Surrogate-model predictions for real and hypothetical materials (not simulated directly).

two-layer LaHBr2 slab
functional: ML-r2SCAN+rVV10
remark: this method failed a lab check
work of separation: 0.212 J/m²

two-layer NbRuTe4 slab
functional: ML-r2SCAN+rVV10
remark: this method failed a lab check
work of separation: 0.372 J/m²